compound  theory  remark  Young's modulus E [GPa]
amorphous Si14Se86  ML-r2SCAN+rVV10  a learned potential made the glass  11.4
amorphous Y39N23Ta20C18 at 2.865 g/cm³  ML-r2SCAN+rVV10  a learned potential made the glass  159
B0.81Si0.12Na0.07O1.49 glass  ML-r2SCAN+rVV10  a learned potential made the glass  33.8
amorphous H40Si30N20O10 at 2.841 g/cm³  ML-r2SCAN+rVV10  a learned potential made the glass  178
Ti0.87Ta0.1Al0.03O2.035 glass  ML-r2SCAN+rVV10  a learned potential made the glass  121
Pb0.72Si0.17W0.11O1.39 glass  ML-r2SCAN+rVV10  a learned potential made the glass  33.1
amorphous Zr56Hf28Ni16 oxide  ML-r2SCAN+rVV10  a learned potential made the glass  139
Ge52N11Si37 glass (ρ = 3.019 g/cm³)  ML-r2SCAN+rVV10  a learned potential made the glass  157
Ge7H10Nb79O4 glass (ρ = 2.746 g/cm³)  ML-r2SCAN+rVV10  a learned potential made the glass  178
amorphous S19Te81  ML-r2SCAN+rVV10  a learned potential made the glass  18.4
In0.58Zn0.17Ga0.18W0.07O1.52 glass  ML-r2SCAN+rVV10  a learned potential made the glass  102
amorphous Al45Hf33Ni22 oxide  ML-r2SCAN+rVV10  a learned potential made the glass  145
amorphous Ni53Ba33W14 oxide  ML-r2SCAN+rVV10  a learned potential made the glass  50.2
amorphous Al36Si35B18Na11 oxide  ML-r2SCAN+rVV10  a learned potential made the glass  66
amorphous Sb14Si7Te72S7  ML-r2SCAN+rVV10  a learned potential made the glass  19.1
Ge13Se51Te22W14 glass  ML-r2SCAN+rVV10  a learned potential made the glass  20.7
Ge39Si14Ta47 glass  ML-r2SCAN+rVV10  a learned potential made the glass  142
amorphous (ZnO)<sub>0.589</sub>(TiO<sub>2</sub>)<sub>0.3</sub>(Ta<sub>2</sub>O<sub>5</sub>)<sub>0.111</sub>  ML-r2SCAN+rVV10  a learned potential made the glass  99
amorphous Lu53N32H15 at 2.219 g/cm³  ML-r2SCAN+rVV10  a learned potential made the glass  109
Hf0.65Ti0.31Al0.04O1.98 glass  ML-r2SCAN+rVV10  a learned potential made the glass  143
amorphous Si51Hf36Ca13 oxide  ML-r2SCAN+rVV10  a learned potential made the glass  86
La0.51Ta0.29Ca0.2OxNy glass (N/(N+O) = 0.2)  ML-r2SCAN+rVV10  a learned potential made the glass  82
Zr0.35Hf0.26Ge0.2Mg0.19O1.81 glass  ML-r2SCAN+rVV10  a learned potential made the glass  125
B74C21N5 glass (ρ = 2.144 g/cm³)  ML-r2SCAN+rVV10  a learned potential made the glass  265
La0.74Ti0.18Hf0.08OxNy glass (N/(N+O) = 0.16)  ML-r2SCAN+rVV10  a learned potential made the glass  85
Sn0.87In0.13O1.935 glass  ML-r2SCAN+rVV10  a learned potential made the glass  127
Co62Hf21Ni17 glass  ML-r2SCAN meta-GGA  a learned potential made the glass; the modulus is about 15% above a fully relaxed glass's  142
Hf0.51Si0.29P0.2O2.1 glass  ML-r2SCAN+rVV10  a learned potential made the glass  86
Si0.5Al0.4K0.1O1.65 glass  ML-r2SCAN+rVV10  a learned potential made the glass  70
Ta0.64Te0.36O2.32 glass  ML-r2SCAN+rVV10  a learned potential made the glass  73
Si0.55Al0.39Y0.06O1.775 glass  ML-r2SCAN+rVV10  a learned potential made the glass  86
amorphous Si57Mo17Fe15Na11 oxide  ML-r2SCAN+rVV10  a learned potential made the glass  54